Task: estimate the ML-r²SCAN+rVV10 and r²SCAN result for MgHgSb2Te5 (R3).
Answer: total infrared intensity 4094 km/mol

Q: What does ML-r²SCAN shifted to the HSE06 gap give for SrCaPoO5 (C2/c)?
A: The onset of direct absorption at 1 per μm is 3.00 eV.